Learned estimates of DFT results for materials that may not exist (not simulated directly)

* orthorhombic Sr2MgBiSb (Cmc21), substitutional Sc on the Sr site (Sc_{Sr}), growth conditions most conducive to defect formation: ML-r²SCAN+rVV10 with HSE06 band edges (remark: further charges may be stable) formation energy with Fermi level in mid gap 0.79 eV